These calculated values have been blurred a little, so none is exact

monoclinic HfO₂, pair made of the H interstitial and the N interstitial
functional: approximate hybrid DFT (HSE06)
remark: H_i–N_i can rearrange into a lower defect; N_i can rearrange into a lower defect
binding energy (positive if they attract) (H_i(+1) + N_i(-1) → H_i–N_i(0)): 1.05 eV

tetragonal rutile SnO₂, pair made of a vacant O site and the H interstitial
functional: approximate hybrid DFT (HSE06)
binding energy (positive if they attract) (v_O(+2) + H_i(+1) → v_O–H_i(+3)): -0.48 eV

GeO₂ (#136), vacancy-assisted diffusion of substitutional F on O sites, rutile, q=+3
functional: approximate hybrid DFT (HSE06)
remark: The guest and the vacancy have formal charges of one sign, so they may repel, and be kept together only by the definition
migration barrier (along [0 0 1]): 1.42 eV

beta-Ga2O3 (C2/m), Fe on Ga's site next to Ge on Ga's site
functional: approximate hybrid DFT (HSE06)
binding energy (positive if they attract) (Fe_Ga(+1) + Ge_Ga(+1) → Fe_Ga–Ge_Ga(+2)): -0.61 eV

α-quartz SiO₂ (#154), pair made of a B dopant on a Si site and a Mg dopant on a Si site
functional: approximate hybrid DFT (HSE06)
remark: the host may rearrange around B_Si–Mg_Si(+2)
transition level above valence band (+2/0): -0.42 eV

diamond (C), pair made of a substitutional Be dopant and a substitutional Si dopant
functional: approximate hybrid DFT (HSE06)
binding energy (positive if they attract) (Be_C(-1) + Si_C(0) → Be_C–Si_C(-1)): 0.23 eV

alpha-Al2O3 (R-3c), C on O's site next to Y on Al's site
functional: approximate hybrid DFT (HSE06)
remark: the host may rearrange around C_O–Y_Al(+2)
transition level above valence band (+3/+2): 2.82 eV

MgO (#225), pair made of a B dopant on a Mg site and a B dopant on a Mg site
functional: approximate hybrid DFT (HSE06)
binding energy (positive if they attract) (between neutral defects): 4.41 eV

cubic CaF₂, pair made of a Na dopant on a Ca site and an Y dopant on a Ca site
functional: approximate hybrid DFT (HSE06)
remark: the host may rearrange around Na_Ca–Y_Ca(-2)
transition level above valence band (0/-2): 9.14 eV

HfZrO₄ (#7), pair made of a C dopant on an O site and an Y dopant on a Zr site, an ordered alloy
functional: approximate hybrid DFT (HSE06)
transition level below conduction band (+1/-1): 2.26 eV

ZnS (#216), diffusion of interstitial In, zinc-blende, q=+1
functional: approximate hybrid DFT (HSE06)
migration barrier (in all three dimensions): 0.36 eV

monoclinic ZrO₂ (#14), pair made of a Ca dopant on a Zr site and a Cl dopant on an O site
functional: approximate hybrid DFT (HSE06)
remark: the host may rearrange around Ca_Zr–Cl_O(+1); the host may rearrange around Ca_Zr(0)
binding energy (positive if they attract) (Ca_Zr(0) + Cl_O(+1) → Ca_Zr–Cl_O(+1)): 0.96 eV

BAs (#216), diffusion of interstitial F, zinc-blende, q=+1
functional: approximate DFT (r2SCAN)
remark: At the lowest form or the saddle a carrier is only weakly bound, and spreads over much of the supercell; The program warned of excitonic_instability at the lowest form or on the highest hop, so an electronic state may not be the lowest
migration barrier (in all three dimensions): 2.3 eV

wurtzite GaN, pair made of a C dopant on a Ga site and a Sc dopant on a Ga site
functional: approximate hybrid DFT (HSE06)
binding energy (positive if they attract) (Fermi level at mid-gap): 0.7 eV

zincblende SiGe, pair made of a B dopant on a Si site and a vacant Ge site, an ordered alloy
functional: approximate hybrid DFT (HSE06)
remark: B_Si–v_Ge(+1) can rearrange into a lower defect; B_Si–v_Ge(0) can rearrange into a lower defect; at or just beyond a band edge in HSE06
transition level below conduction band (+1/0): 0.61 eV

cuprite (Cu₂O), pair made of a Cl dopant on an O site and a Mg dopant on a Cu site
functional: approximate hybrid DFT (HSE06)
remark: Cl_O–Mg_Cu can rearrange into a lower defect
binding energy (positive if they attract) (Cl_O(+1) + Mg_Cu(+1) → Cl_O–Mg_Cu(+2)): -0.4 eV

4H-SiC, pair made of a P dopant on a C site and a Ti dopant on a Si site
functional: approximate hybrid DFT (HSE06)
binding energy (positive if they attract) (P_C(+1) + Ti_Si(0) → P_C–Ti_Si(+1)): 0.83 eV

2H-WS₂ (#194), vacant W site
functional: approximate hybrid DFT (HSE06)
transition level above valence band (-1/-2): 0.92 eV

zircon (ZrSiO₄), pair made of a P dopant on a Si site and a vacant Zr site
functional: approximate hybrid DFT (HSE06)
remark: the host may rearrange around P_Si–v_Zr(+2); a lower state of P_Si–v_Zr(+2) may be missing; P_Si–v_Zr can rearrange into a lower defect; the host may rearrange around v_Zr(+1); a lower state of v_Zr(+1) may be missing
binding energy (positive if they attract) (P_Si(+1) + v_Zr(+1) → P_Si–v_Zr(+2)): 0.8 eV

diamond cubic Si (Fd-3m), interstitial N next to interstitial N
functional: approximate hybrid DFT (HSE06)
binding energy (positive if they attract) (N_i(0) + N_i(0) → N_i–N_i(0)): 4.13 eV

2H-WSe₂ (#194), pair made of a Ta dopant on a W site and a vacant W site
functional: approximate hybrid DFT (HSE06)
transition level above valence band (0/-1): 0.47 eV

BeO (#186), diffusion of interstitial Cr, wurtzite, q=+3, unpaired electrons: 3
functional: approximate DFT (r2SCAN)
migration barrier (within the (0 0 1) plane): 1.78 eV

cubic Y2O3 (Ia-3), N on O's site next to Si on Y's site
functional: approximate hybrid DFT (HSE06)
transition level below conduction band (+2/+1): 3.37 eV

wurtzite AlN (P63mc), Hf on Al's site next to Ti on Al's site
functional: approximate hybrid DFT (HSE06)
transition level above valence band (+1/0): 4.27 eV